Estimates for ideal, clean interfaces

ML-predicted r²SCAN+rVV10 run on Fm-3m Ag(110) on Fm-3m Co2MnSi(110) finished: work of separation = 2.6 J/m²
ML-predicted r²SCAN+rVV10 run on Re(0001) on top of Ti-terminated Ti2AlC(0001) (remark: this method has passed no lab check, and failed one on pairs that react) finished: work of separation = 5.29 J/m²
ML-predicted r²SCAN+rVV10 run on Mo3Si(100)/Sr3SiO(010) (remark: this method failed a lab check: work of separation) finished: work of separation = 2.02 J/m²
ML-predicted r²SCAN+rVV10 run on VB(010)/PbS(100) (remark: this method failed a lab check: work of separation) finished: work of separation = 2.41 J/m²
ML-predicted r²SCAN+rVV10 run on Ag(111) on top of TaN-terminated ε-TaN-type TaN(11−21) (remark: this method has passed no lab check, and failed one on pairs that react) finished: work of separation = 2.01 J/m²
ML-predicted r²SCAN+rVV10 run on TiGe2(111)/AuSn(10-10) finished: work of separation = 1.31 J/m²
ML-predicted r²SCAN+rVV10 run on Pm-3m LuPd(111) on R-3m NaRhO2(0001) (remark: this method failed a lab check: work of separation) finished: work of separation = 0.85 J/m²
ML-predicted r²SCAN+rVV10 run on Li(110)/Sc4C3(110) (remark: this method failed a lab check: work of separation) finished: work of separation = 1.37 J/m²
ML-predicted r²SCAN+rVV10 run on Nb(110)/Si2CN4(100) (remark: this method failed a lab check: work of separation) finished: work of separation = 2.49 J/m²
ML-predicted r²SCAN+rVV10 run on TiIr3(110)/YB12(110) finished: work of separation = 4.85 J/m²
ML-predicted r²SCAN+rVV10 run on Ru4Si3(001)/Al(100) finished: work of separation = 3.32 J/m²
ML-predicted r²SCAN+rVV10 run on α-W(100)/YF3(010) (remark: this method failed a lab check: work of separation) finished: work of separation = 0.94 J/m²
ML-predicted r²SCAN+rVV10 run on SrHg(110)/Ag(110) finished: work of separation = 1.79 J/m²
ML-predicted r²SCAN+rVV10 run on Rh(111) on ZrN(110) (rock salt structure) (remark: this method has passed no lab check, and failed one on pairs that react) finished: work of separation = 4.14 J/m²
ML-predicted r²SCAN+rVV10 run on AuZn(111)/Sb2S3(100) (remark: this method failed a lab check: work of separation) finished: work of separation = 0.59 J/m²
ML-predicted r²SCAN+rVV10 run on PbS(100)/MgB4(001) finished: work of separation = 1.27 J/m²
ML-predicted r²SCAN+rVV10 run on K(111)/Co2AlSi2(0001) finished: work of separation = 1.28 J/m²
ML-predicted r²SCAN+rVV10 run on Fm-3m Rh(111) on Pm-3m YB6(111) finished: work of separation = 3.8 J/m²
ML-predicted r²SCAN+rVV10 run on Pnma GdScO3(001) on Pnma GdGaO3(001) finished: work of separation = 2.55 J/m²
ML-predicted r²SCAN+rVV10 run on Ru4Si3(010)/Bi2SiO5(100) (remark: this method failed a lab check: work of separation) finished: work of separation = 2.03 J/m²
ML-predicted r²SCAN+rVV10 run on Ibam Ti6Ge5(010) on P63mc GaN(10-10) (remark: this method failed a lab check: work of separation) finished: work of separation = 2.01 J/m²
ML-predicted r²SCAN+rVV10 run on TmNiSb(110)/La2Zr2O7(110) finished: work of separation = 1 J/m²
ML-predicted r²SCAN+rVV10 run on V3B2(100)/TlAsS2(001) (remark: this method failed a lab check: work of separation) finished: work of separation = 3.33 J/m²
ML-predicted r²SCAN+rVV10 run on TbTe(100)/XeF3(11-1) (remark: this method failed a lab check: work of separation) finished: work of separation = 4.99 J/m²